Estimates for ideal, clean interfaces

ML-r²SCAN+rVV10 run on RbAu(110) with a BiInO3(010) overlayer finished: interfacial work of separation = 0.83 J m⁻²